{"formula": "Ba2InN", "sg": "R-3m", "xc": "ML-DFT-r2SCAN", "predicted bandgap energy [eV]": 0.00}
{"formula": "TiNi2GeS2O12", "sg": "P-31c", "xc": "ML-r2SCAN+U and HSE06", "optical permittivity ε_opt": 3.72}
{"formula": "GaSb/In0.125Al0.875As0.4375P0.5625 on GaAs(001)", "xc": "ML-HSE06 with spin–orbit coupling", "remark": "this method failed a lab check", "conduction band offset (second layer relative to the first layer) [eV]": -0.18}
{"formula": "As₂Sn₂S₅", "sg": "No. 33", "xc": "ML-DFT-r2SCAN", "hole effective mass [m_0]": 0.99}
{"formula": "Sr₆SiIr₂", "sg": "No. 71", "xc": "ML-DFT-r2SCAN", "ΔHf [eV atom⁻¹]": -0.26}
{"formula": "La₂Sb contact on O-terminated diamond(100)", "xc": "ML-DFT-r2SCAN", "interface energy per unit area [J/m^2]": -5.49}
{"formula": "BaHf₀.₂₅Ti₀.₇₅O₃–Ba₀.₅Pb₀.₅Sn₀.₂₅Ti₀.₇₅O₃ heterointerface on a (001) LaScO₃ substrate", "xc": "an ML model of a dielectric-dependent hybrid with spin–orbit coupling", "remark": "this method failed a lab check", "conduction band offset (second layer relative to the first layer) [eV]": -0.10}
{"formula": "Li₄CaC₁₈As", "sg": "No. 156", "case": "neutral vacant C site (Va(C)), C-rich conditions", "xc": "ML-DFT-r2SCAN", "formation enthalpy [eV]": 3.34}